A fitted model's guesses for real and hypothetical materials (not calculations).

At the ML-r²SCAN level, Zr2Sc8Al5Rh5 (P63/mmc, No. 194) shows an E_f of -0.8 eV/atom.
According to ML-r²SCAN, AuCr4Se8 (F-43m, No. 216) has an E_f of -0.6 eV/atom.
According to ML-r²SCAN, Sc14PdSn (P-6m2, No. 187) has an E_f of -0.2 eV/atom.
According to ML-r²SCAN+rVV10, Nb(BO3)(TeO3) (P3, No. 143) has an E_f of -2.2 eV/atom.
At the ML-r²SCAN level, CaCd3O4 (Cmmm, No. 65) shows an E_f of -1.7 eV/atom.
According to ML-r²SCAN, YbSc3Cr2Pd5 (Cmmm, No. 65) has an E_f of -0.7 eV/atom.
At the ML-r²SCAN+rVV10 level, PdGaCl7 (P21/c, No. 14) shows an E_f of -0.9 eV/atom.
At the ML-r²SCAN level, Ca2InBiN (P4/mmm) shows an E_f of -0.8 eV/atom.